Estimated by a model fitted to DFT

compound, method, remark, W_sep [J/m2]
Fm-3m Li2Se(110) on P21/c As2S3(010), ML-predicted r²SCAN+rVV10, -, 0.4
cubic Ca(111) deposited on orthorhombic NiSi(001), ML-predicted r²SCAN+rVV10, -, 2.4
tetragonal Ti₅Se₄(110) deposited on hexagonal Lu(101̄0), ML-predicted r²SCAN+rVV10, -, 1.9
Sr-terminated SrHfO₃(101) (orthorhombic perovskite type)–V(110) interface, ML-predicted r²SCAN+rVV10, this method failed a lab check: a work of adhesion's change between two substrates, 1.7
monoclinic BiSe₂(100) deposited on tetragonal Cu₂HgSiTe₄(110), ML-predicted r²SCAN+rVV10, -, 0.6
cubic PtSn₂(110) deposited on cubic ZrRu(110), ML-predicted r²SCAN+rVV10, -, 3.3
P-62m TaN(10-10) on Fddd TiGe2(010), ML-predicted r²SCAN+rVV10, -, 3
tetragonal Ti₂N(210) deposited on cubic ZrRu(110), ML-predicted r²SCAN+rVV10, -, 3.7
Pm-3n Mo3Ge(100) on Im-3m W(100), ML-predicted r²SCAN+rVV10, -, 5.5
I41md NbAs(001) on I4/m Nb5Te4(110), ML-predicted r²SCAN+rVV10, -, 2.4
hexagonal C(0001) deposited on hexagonal MoS₂(0001), ML-predicted r²SCAN+rVV10, this method failed a lab check: work of separation, 0.4
cubic Nb₃Au(111) deposited on tetragonal MnPt(110), ML-predicted r²SCAN+rVV10, -, 3.7
orthorhombic YGe(010) deposited on cubic V₃Sb(110), ML-predicted r²SCAN+rVV10, -, 3.4
cubic Nb(110) deposited on cubic Mg₂GeO₄(110), ML-predicted r²SCAN+rVV10, this method failed a lab check: work of separation, 2.8
cubic PrPt₂(110) deposited on cubic NaI(110), ML-predicted r²SCAN+rVV10, this method failed a lab check: work of separation, 0.7
cubic V(100) deposited on tetragonal Ni₃P(110), ML-predicted r²SCAN+rVV10, -, 4.7
I4/mcm Cr5B3(101) on I41/amd TiO2(112), ML-predicted r²SCAN+rVV10, this method failed a lab check: work of separation, 2.4
cubic Ag(110) deposited on cubic SrF₂(111), ML-predicted r²SCAN+rVV10, this method failed a lab check: work of separation, 0.4
tetragonal Ta₂Ni(211) deposited on orthorhombic BiTaO₄(010), ML-predicted r²SCAN+rVV10, this method failed a lab check: work of separation, 2.2
orthorhombic ScGe₂(010) deposited on cubic LiTl(110), ML-predicted r²SCAN+rVV10, -, 1.4
hexagonal MgB₂(101̄1) deposited on tetragonal CuAu(001), ML-predicted r²SCAN+rVV10, -, 3.1
tetragonal Pd₄S(100) deposited on hexagonal V₂AlC(0001), ML-predicted r²SCAN+rVV10, -, 5.2
cubic ZrRu(111) deposited on rhombohedral Ba₃P₂O₈(0001), ML-predicted r²SCAN+rVV10, this method failed a lab check: work of separation, 0.9
hexagonal Co(101̄1) deposited on trigonal MgBr₂(0001), ML-predicted r²SCAN+rVV10, this method failed a lab check: work of separation, 0.2